Neural-network predictions for materials that may not exist (not simulated directly):

Q: What does an ML model of a dielectric-dependent hybrid with spin–orbit coupling give for β-AlIn0.5Ga0.5O3/β-AlGaO3 on β-Al0.75Ga1.25O3(001) (remark: this method failed a lab check)?
A: The electron barrier from the first layer into the second is 0.9 eV.